Estimated by a model fitted to DFT

| Crystal | Method | Remark | W_sep [J m-2] |
|---|---|---|---|
| I4/mcm Ta2Ni(110) on R-3m As(0001) | ML-predicted r²SCAN+rVV10 | - | 3.3 |
| hexagonal TaS2(0001)/rutile RuO2(101) | ML-predicted r²SCAN+rVV10 | - | 0.4 |
| cubic RhSi(110)/cubic GaN(110) | ML-predicted r²SCAN+rVV10 | this method failed a lab check: work of separation | 2.9 |
| tetragonal VNi3(101)/hexagonal LaSeF(10-10) | ML-predicted r²SCAN+rVV10 | this method failed a lab check: work of separation | 0.9 |
| antiperovskite K3AuO(100)/tetragonal SrMoO4(112) | ML-predicted r²SCAN+rVV10 | - | 0.5 |